A fitted model's guesses for materials that may not exist.

Calculations on C$_{24}$H$_{46}$Cl$_2$P$_2$Pt [P$\bar{1}$, triclinic] with ML-HSE06 yield a predicted E$_g$ (direct) of 4.48 eV. With ML-HSE06, we obtain for Ca$_2$InAl$_2$GeSi$_2$O$_{12}$F [P2$_1$/m, monoclinic] a predicted E$_g$ (direct) of 5.65 eV. With ML-r2SCAN+rVV10, we obtain for In4Al2Te3S3 [Cm] a predicted E$_g$ (direct) of 1.31 eV. With ML-r2SCAN+U, we obtain for Al2AsP3O14 [Pbca] a predicted E$_g$ (direct) of 5.00 eV. Calculations on Ga$_2$O$_4$F [Cc, monoclinic] with ML-HSE06 yield a predicted E$_g$ (direct) of 3.75 eV. With ML-r2SCAN+U, we obtain for SrCu$_2$(GaTe$_3$)$_2$ [I$\bar{4}$2m, tetragonal] a predicted E$_g$ (direct) of 0.59 eV. With ML-HSE06, we obtain for C$_{12}$H$_{12}$Cl$_4$N$_2$O$_2$Ir [P$\bar{1}$, triclinic] a predicted E$_g$ (direct) of 2.17 eV. Calculations on As$_3$PH$_9$S$_{11}$O$_2$F$_3$ [P$\bar{1}$, triclinic] with ML-HSE06 yield a predicted E$_g$ (direct) of 3.62 eV. With ML-HSE06, we obtain for SiC$_2$N$_6$H$_{12}$F$_6$ [C2/m, monoclinic] a predicted E$_g$ (direct) of 6.89 eV. With ML-r2SCAN, we obtain for Cu$_4$NiSi$_2$S$_7$ [P1, triclinic] a predicted E$_g$ (direct) of 0.48 eV. Calculations on Ra$_3$BaBi$_2$O$_9$ [P$\bar{3}$m1, trigonal] with ML-HSE06 yield a predicted E$_g$ (direct) of 1.16 eV. With ML-r2SCAN+rVV10, we obtain for Na$_2$Ca$_3$Br$_8$ [C2/m, monoclinic] a predicted E$_g$ (direct) of 5.27 eV. With ML-HSE06, we obtain for K$_8$LiZn$_8$Si$_8$Ag$_7$O$_{32}$ [P4/nbm, tetragonal] a predicted E$_g$ (direct) of 3.17 eV. Calculations on TlLaSnBr6 [P-31c] with ML-r2SCAN+rVV10 yield a predicted E$_g$ (direct) of 3.24 eV. With ML-r2SCAN, we obtain for La2AgIrO6 [R-3] a predicted E$_g$ (direct) of 0.29 eV. Calculations on NH$_3$Br [Pmna, orthorhombic] with ML-r2SCAN+rVV10 yield a predicted E$_g$ (direct) of 4.62 eV.